Machine-learning estimates, not calculations

* I4/mmm NbPd3(112) on P63/mmc C(0001): estimated r2SCAN+rVV10 W_sep 0.68 J/m2
* Co(111) (Fm-3m)/RuP2(101) (Pnnm) stack: estimated r2SCAN+rVV10 (remark: this method failed a lab check: work of separation) W_sep 3.38 J/m2
* HfW2(111) (Fd-3m)/CaAg(010) (Cmcm) stack: estimated r2SCAN+rVV10 W_sep 2.56 J/m2
* La(001) on LiF(110) (rock salt structure): estimated r2SCAN+rVV10 (remark: this method failed a lab check: a work of adhesion's change between two substrates) W_sep 0.62 J/m2
* TmAu(110) (Pm-3m)/Na(110) (Im-3m) stack: estimated r2SCAN+rVV10 W_sep 1.04 J/m2
* Pm-3m PrCd(110) on Fd-3m TiW(111) [bcc (111)]: estimated r2SCAN+rVV10 W_sep 3.02 J/m2
* R-3m Sr3P2O8(01-12) on Fm-3m YN(100): estimated r2SCAN+rVV10 W_sep 0.86 J/m2
* YAlO3(010) (orthorhombic perovskite structure) covered by Ba(110): estimated r2SCAN+rVV10 (remark: this method failed a lab check: a work of adhesion's change between two substrates) W_sep 2.26 J/m2
* Si(100) (Fd-3m)/SbI3(0001) (R-3) stack: estimated r2SCAN+rVV10 W_sep 0.7 J/m2
* Nb3Se4(10-10) (P6_3/m)/Ta2N(10-10) (P-31m) stack: estimated r2SCAN+rVV10 W_sep 1.98 J/m2
* YSF(10-10) (P6_3/mmc)/AlP(110) (F-43m) stack: estimated r2SCAN+rVV10 W_sep 0.94 J/m2
* YSi(001) (Cmcm)/Mo(110) (Im-3m) stack: estimated r2SCAN+rVV10 W_sep 3.05 J/m2